# Values estimated by a neural network for real and hypothetical materials

* CaAl2HfO6 (P21/m): ML-DFT (r2SCAN) elastic shear modulus 129 GPa
* B6 Pd1 Re2 Sc3 (Pmmn): ML-DFT (r2SCAN) elastic shear modulus 147 GPa